Machine-learning estimates, not calculations

tetragonal zinc cyanamide (100) on top of orthorhombic ruthenium diarsenide (010) by surrogate r²SCAN+rVV10 => work of separation W_sep 0.67 J/m2
rhombohedral KYS2(0001) on top of orthorhombic La3TaO7(110) by surrogate r²SCAN+rVV10 => work of separation W_sep 1.72 J/m2
B2 TiTc(110) on top of olivine-type beryllium aluminate (010) by surrogate r²SCAN+rVV10 (remark: this method failed a lab check: work of separation) => work of separation W_sep 1.86 J/m2
Fd-3m MgIn2S4(100) on P4/nmm WO3(001) by surrogate r²SCAN+rVV10 => work of separation W_sep 0.94 J/m2
cubic lanthanum antimonide (100) on top of tetragonal titanium aluminide (001) by surrogate r²SCAN+rVV10 => work of separation W_sep 2.32 J/m2
P-3m1 Ni2In3(10-10) on Fm-3m YB12(111) by surrogate r²SCAN+rVV10 => work of separation W_sep 3.42 J/m2
tetragonal CuMnAs(001) on top of D03 LaMg3(100) by surrogate r²SCAN+rVV10 => work of separation W_sep 2.61 J/m2
trigonal GST(0001) on top of hexagonal SrCuAs(11-20) by surrogate r²SCAN+rVV10 => work of separation W_sep 0.68 J/m2
P42/nmc Nb4O5(201) on P-3m1 HfTe2(0001) by surrogate r²SCAN+rVV10 => work of separation W_sep 0.72 J/m2
tetragonal VNi3(101) on top of tetragonal Ag2BaGeS4(100) by surrogate r²SCAN+rVV10 (remark: this method failed a lab check: work of separation) => work of separation W_sep 2.65 J/m2
tetragonal lutetium orthovanadate (100) on top of tetragonal barium titanate (100) by surrogate r²SCAN+rVV10 => work of separation W_sep 0.93 J/m2
rhenium(0001) on Sr-terminated strontium hafnate (010) (orthorhombic perovskite structure) by surrogate r²SCAN+rVV10 (remark: this method failed a lab check: a work of adhesion's change between two substrates) => work of separation W_sep 0.98 J/m2
tetragonal rubidium tetrafluoroaluminate (001) on top of β-CdUO4(010) by surrogate r²SCAN+rVV10 => work of separation W_sep 0.2 J/m2
hexagonal tungsten mononitride (0001) on top of cubic FeNi3(111) by surrogate r²SCAN+rVV10 => work of separation W_sep 5.43 J/m2
P21/c HfO2(11-1) on P3121 BiPO4(10-10) by surrogate r²SCAN+rVV10 => work of separation W_sep 1.5 J/m2
rhombohedral Ba2BiSbO6(11-20) on top of silica(100) [P41212] by surrogate r²SCAN+rVV10 => work of separation W_sep 2.65 J/m2
magnesium(0001) on yttrium disilicate (110) (thortveitite structure) by surrogate r²SCAN+rVV10 (remark: this method failed a lab check: a work of adhesion's change between two substrates) => work of separation W_sep 0.82 J/m2
tetragonal dysprosium oxytelluride (101) on top of trigonal zirconium diselenide (0001) by surrogate r²SCAN+rVV10 => work of separation W_sep 0.54 J/m2
α-Ge3N4(10-10) on top of tetragonal calcium hydride chloride (001) by surrogate r²SCAN+rVV10 => work of separation W_sep 0.34 J/m2
rock-salt mercury polonide (100) on top of fcc aluminum(100) by surrogate r²SCAN+rVV10 => work of separation W_sep 1.24 J/m2
C2/m TaSb2(20-1) on F-43m CdSe(110) by surrogate r²SCAN+rVV10 (remark: this method failed a lab check: work of separation) => work of separation W_sep 0.45 J/m2
tetragonal chromium dioxide (101) on top of trigonal SrMg2As2(10-11) by surrogate r²SCAN+rVV10 (remark: this method failed a lab check: work of separation) => work of separation W_sep 1.43 J/m2
rhombohedral diyttrium carbide (10-14) on top of antiperovskite Sr3BiN(110) by surrogate r²SCAN+rVV10 (remark: this method failed a lab check: work of separation) => work of separation W_sep 0.69 J/m2
scandium(0001) on zinc tungstate (010) (wolframite structure) by surrogate r²SCAN+rVV10 (remark: this method failed a lab check: a work of adhesion's change between two substrates) => work of separation W_sep 3.27 J/m2